Properties predicted by machine learning for real and hypothetical materials.

Compound  Space group  System  Method  Result
PaIrCa  F-43m  -  ML-DFT (r2SCAN)  Debye temperature 196 K
ordered Cd0.5Mg0.5S  Cm, #8  T/K = 300  ML-DFT (r2SCAN)  median vg of heat-carrying phonons 2.32 km s⁻¹
NaZn3Cd2CO9  P2_1/c, #14  -  ML-DFT (r2SCAN)  zero-point vibrational energy 69.5 meV atom⁻¹
SrTi2O5(TeO3)2  Cmc2_1, #36  -  ML-DFT (r2SCAN)  maximum longitudinal piezoelectric strain coefficient 6.9 pC/N
Sr2Cu5Ga5  Pmmm, #47  -  ML-DFT (r2SCAN)  ε″ (interband, 2 eV) 18.1
Ba4Au  Cmce, #64  -  ML-r2SCAN+rVV10  unscreened free-carrier plasma energy ħω_p 1.74 eV
WMoS5  I-42d  -  ML-r2SCAN+rVV10  net magnetization 0.005 T
ZrScInPd5Rh  P4/nmm, #129  -  ML-DFT (r2SCAN)  bulk modulus 163 GPa